Estimates from a network trained on simulations for materials that may not exist (not simulated directly)

ML-r2SCAN+rVV10 run on Sn(100) on SrF2(110) (fluorite structure) (remark: this method failed a lab check) finished: work of adhesion (capped at twice the metal surface energy) = 0.341 J m⁻²
ML-DFT (r2SCAN) run on Ti3AuZn3Ge2 (#189) finished: largest principal value of ωp = 2.23 eV
ML-DFT (r2SCAN) run on Ag8CrS8 (#225) finished: imaginary dielectric function ε2(633 nm) = 5.5
ML-DFT (r2SCAN) run on YTiGa (#129) finished: elastic constant C33 = 143 GPa
ML-DFT (r2SCAN) run on Cr6RhZn (I4/mmm) (remark: probably metallic, and in good metals electrons carry most of the heat) finished: minimum lattice thermal conductivity = 1.22 W/m-K
ML-DFT (r2SCAN) run on Mn7Ga7Ni3Ge (#198) finished: vibrational free energy at 200 K = 10.9 meV atom⁻¹
ML-DFT (r2SCAN) run on Y5Zr10AgSn9Pd2 (#65) finished: elastic constant C33 = 164 GPa
ML-r2SCAN shifted to the HSE06 gap run on K2MoTe4O12 (#225) finished: Abbe's number = 17.6
ML-r2SCAN and r2SCAN+rVV10 run on Mo2Se3O (#187) finished: highest polar longitudinal optical phonon frequency = 592 1/cm
ML-r2SCAN+rVV10 run on BaMgBiN (#139) finished: transverse acoustic velocity = 2.24 km/s
ML-DFT (r2SCAN) run on IrAlGe4 (Immm) finished: volume-specific absorption cross-section σ_abs/V of a small sphere in H₂O (400–700 nm) = 8.77 μm²/μm³
ML-DFT (r2SCAN) run on Sr2Li5Nb7O22 (#51) finished: transverse acoustic velocity = 4.17 km/s